Estimated by a model fitted to DFT

formula & method & remark & work of separation [J/m²] \\
\hline
cubic ZrRh3(110) grown on cubic AlAs(110) & ML-estimated r2SCAN+rVV10 & this method failed a lab check: work of separation & 3.4 \\
orthorhombic WTe2(001) grown on orthorhombic BiTaO4(010) & ML-estimated r2SCAN+rVV10 & this method failed a lab check: work of separation & 0.2 \\
cubic Bi2Ir2O7(100) grown on hexagonal BaAg5(11-21) & ML-estimated r2SCAN+rVV10 & - & 1.8 \\
Fm-3m Ca(100) on Fm-3m HfO2(110) & ML-estimated r2SCAN+rVV10 & this method failed a lab check: work of separation & 1.7 \\
Pm-3m YPt3(110) on Amm2 BaTiO3(100) & ML-estimated r2SCAN+rVV10 & this method failed a lab check: work of separation & 2 \\
cubic LaMg3(110) grown on orthorhombic ZrGe2(001) & ML-estimated r2SCAN+rVV10 & - & 2.3 \\
rhombohedral LaCuO3(01-12) grown on cubic CsF(100) & ML-estimated r2SCAN+rVV10 & this method failed a lab check: work of separation & 0.4 \\
cubic SrTiO3(110) grown on orthorhombic MoO3(100) & ML-estimated r2SCAN+rVV10 & - & 0.3 \\
Im-3m Nb(100) on P-3m1 Li2CeP2(10-11) & ML-estimated r2SCAN+rVV10 & this method failed a lab check: work of separation & 3 \\
hexagonal WC(10-10) grown on tetragonal MnF2(100) & ML-estimated r2SCAN+rVV10 & this method failed a lab check: work of separation & 0.6 \\
tetragonal FePt(001) grown on hexagonal Sr(0001) & ML-estimated r2SCAN+rVV10 & - & 2.6 \\
tetragonal MnGa(001) grown on cubic PbS(100) & ML-estimated r2SCAN+rVV10 & this method failed a lab check: work of separation & 1.8 \\
hexagonal NbSi2(10-11) grown on cubic Mo(110) & ML-estimated r2SCAN+rVV10 & - & 4.3 \\
P6/mmm TaB2(10-12) on Cmcm BaPd(010) & ML-estimated r2SCAN+rVV10 & - & 2.3 \\
cubic ZrB12(111) grown on cubic NbRh3(111) & ML-estimated r2SCAN+rVV10 & - & 5.9 \\
I4/mcm V5Si3(101) on Fm-3m K2Se(111) & ML-estimated r2SCAN+rVV10 & this method failed a lab check: work of separation & 0.9 \\
Cd(0001) on VN(110) (rock salt structure) & ML-estimated r2SCAN+rVV10 & this method has passed no lab check, and failed one on pairs that react & 1.5 \\
orthorhombic perovskite-type YAlO3(010)/Rh(111) interface & ML-estimated r2SCAN+rVV10 & this method failed a lab check: a work of adhesion's change between two substrates & 2.3 \\
rhombohedral RbLuS2(10-14) grown on hexagonal WSe2(0001) & ML-estimated r2SCAN+rVV10 & - & 0.3 \\
hexagonal Sc5Si3(10-10) grown on tetragonal CuAl2(101) & ML-estimated r2SCAN+rVV10 & - & 2.8 \\
cubic CdO(100) grown on tetragonal MgF2(101) & ML-estimated r2SCAN+rVV10 & - & 0.5 \\
Fm-3m BaO(100) on P21/m HfS3(001) & ML-estimated r2SCAN+rVV10 & - & 0.4 \\
monoclinic CoGe(001) grown on cubic AuZn(100) & ML-estimated r2SCAN+rVV10 & - & 3.1 \\
cubic Yb(100) grown on rhombohedral KDyS2(10-14) & ML-estimated r2SCAN+rVV10 & this method failed a lab check: work of separation & 1.1 \\